Estimates, from a fitted model

For each compound: ML-estimated bulk modulus [GPa]; ML-estimated elastic modulus [GPa]; ML-estimated melting temperature T_m [K]; ML-estimated characteristic Debye temperature [K]; ML-estimated highest optical phonon frequency [cm-1]
NaCaF<sub>3</sub>, 57, 78, 1274, 460, 420
LaMg<sub>4</sub>, 38.4, 50.1, 983, 290, 270
V<sub>2</sub>GaHO<sub>6</sub>, 105, 134, 1430, 500, 1800
Li<sub>4</sub>Si<sub>23</sub>, 86, 136, 1166, 580, 510
HfNb2 (Fd-3m), 143, 74, 2145, 180, 230
Zr0.3Ti0.7SiO4, 206, 255, 1902, 730, 1000
ZrNi<sub>0.4</sub>Co<sub>1.6</sub>, 163, 183, 1592, 350, 300
B<sub>2</sub>Co, 255, 343, 1745, 800, 890
Na(CrSb<sub>3</sub>)<sub>4</sub>, 62, 76, 1016, 230, 240
CeCoSn5 (P4/mmm), 75, 97, 1176, 230, 210
Dy<sub>3</sub>GaN, 96, 162, 1980, 320, 370
SbN<sub>2</sub>, 66, 122, 897, 340, 1100
NH<sub>4</sub>P<sub>4</sub>O<sub>6</sub>Br, 18.3, 27.4, 478, 280, 2600
LaNi<sub>4</sub>Sb<sub>12</sub>, 86, 121, 1183, 270, 230
Tl<sub>3</sub>NbSe<sub>4</sub>, 24.0, 22.1, 911, 120, 280
ZnBi<sub>2</sub>O<sub>1.2</sub>Se<sub>2.8</sub>, 52, 61, 1039, 190, 440
cubic Mn<sub>2.43</sub>Fe<sub>0.47</sub>Ba<sub>0.006</sub>Ca<sub>0.114</sub>Co<sub>1.98</sub>Si<sub>3</sub>O<sub>12</sub> (No. 230), 160, 179, 1561, 600, 970
CaHO<sub>2</sub>, 39.2, 56, 1137, 390, 3200
Mg<sub>2</sub>InRuO<sub>6</sub>, 161, 191, 1772, 520, 730
cerium gallate, 175, 209, 2050, 480, 650
Be<sub>22</sub>Mo, 140, 304, 1822, 1100, 860
RuCl0.4531S1.5169 (Pa-3), 151, 199, 1392, 420, 440
In<sub>5</sub>Ag<sub>6</sub>, 68, 56, 651, 180, 160
AgSb4F13 (I4/m), 24.5, 28.6, 577, 200, 570
cubic Sn(WO<sub>4</sub>)<sub>2</sub> (No. 198), 74, 80, 1544, 310, 1000
HfFe<sub>0.9</sub>Mn<sub>0.1</sub>Cl<sub>6</sub>, 15.7, 25.7, 819, 190, 360
KYPdO3, 93, 132, 1757, 410, 630
Co<sub>4</sub>Bi<sub>2</sub>O<sub>9</sub>, 110, 134, 1486, 360, 740
Sr0.8Ca0.2YbSi4N7, 175, 277, 2361, 660, 1100
Os<sub>2</sub>Ge, 286, 262, 1897, 300, 280
Mg<sub>3</sub>C<sub>3</sub>S<sub>2</sub>O<sub>15</sub>, 57, 84, 1026, 520, 1800
cubic PtRu<sub>2</sub> (No. 225), 295, 412, 2204, 440, 230